Machine-learning estimates, not calculations

compound & theory & remark & interfacial work of separation [J m⁻²] \\
\hline
CaHCl(001) with a Hf$_5$Si$_3$(10-10) overlayer & ML-r2SCAN+rVV10 & this method failed a lab check: work of separation & 0.65 \\
GaSb(100) with a KNdS$_2$(10-14) overlayer & ML-r2SCAN+rVV10 & - & 0.66 \\
film of Pb(111) on Ga-ended Ti$_2$GaC(0001) (211 MAX type) & ML-r2SCAN+rVV10 & this method has passed no lab check, and failed one on pairs that react & 1.29 \\
film of Hf(0001) on B-ended ScB$_2$(0001) (aluminium diboride type) & ML-r2SCAN+rVV10 & this method has passed no lab check, and failed one on pairs that react & 7.79 \\
I4/mmm Gd2BiO2(103) on C2/m Zn2V2O7(110) & ML-r2SCAN+rVV10 & this method failed a lab check: work of separation & 1.56 \\
Fddd TiGe2(010) on Cmcm Ca3VN3(010) & ML-r2SCAN+rVV10 & this method failed a lab check: work of separation & 1.17 \\
BaCeO$_3$(010) with a MgGeAs$_2$(001) overlayer & ML-r2SCAN+rVV10 & - & 1.15 \\
YSi(001) with a Pd(111) overlayer & ML-r2SCAN+rVV10 & - & 3.72 \\
F-43m LiZnP(110) on Cmcm Sr2Ta2O7(010) & ML-r2SCAN+rVV10 & - & 1 \\
P63/mmc Ti(10-10) on P63/mmc SrIn2P2(0001) & ML-r2SCAN+rVV10 & this method failed a lab check: work of separation & 2.9 \\
Pnma Pt3Ge2(001) on Cmce FeSi2(110) & ML-r2SCAN+rVV10 & this method failed a lab check: work of separation & 2.24 \\
I4/mmm In(101) on Fddd RuAl2(111) & ML-r2SCAN+rVV10 & this method failed a lab check: work of separation & 1.72 \\
P63/mmc Co(10-11) on I41/amd Sn(100) & ML-r2SCAN+rVV10 & - & 2.73 \\
InGaN$_2$(010) [wurtzite (10-10)] with a HoHg(110) overlayer & ML-r2SCAN+rVV10 & this method failed a lab check: work of separation & 2.8 \\
Li$_2$AgSb(100) with a ZrPtGe(001) overlayer & ML-r2SCAN+rVV10 & this method failed a lab check: work of separation & 2 \\
RbSmO$_2$(10-14) with a Co$_2$FeSi(111) overlayer & ML-r2SCAN+rVV10 & this method failed a lab check: work of separation & 1.35 \\
I4/mmm VNi3(001) on P63/mmc Cr2AlC(0001) & ML-r2SCAN+rVV10 & - & 6.08 \\
Ba$_3$P$_2$O$_8$(0001) with a TiTc(111) overlayer & ML-r2SCAN+rVV10 & this method failed a lab check: work of separation & 0.89 \\
CoGa$_3$(111) with a Ni(111) overlayer & ML-r2SCAN+rVV10 & - & 3.31 \\
Ca$_4$Al$_6$O$_{13}$(100) with a NdGa$_2$(10-12) overlayer & ML-r2SCAN+rVV10 & this method failed a lab check: work of separation & 1.59 \\
ZrC(100) with a PrMg(111) overlayer & ML-r2SCAN+rVV10 & - & 1.97 \\
I4/mmm MoSi2(101) on P63/mmc NiAs(10-11) & ML-r2SCAN+rVV10 & - & 2.65 \\
AlInAs$_2$(100) [zincblende (110)] with a RbGeI$_3$(110) overlayer & ML-r2SCAN+rVV10 & - & 0.32 \\
Al(111) with a Ti$_3$Al(10-10) overlayer & ML-r2SCAN+rVV10 & - & 3.27 \\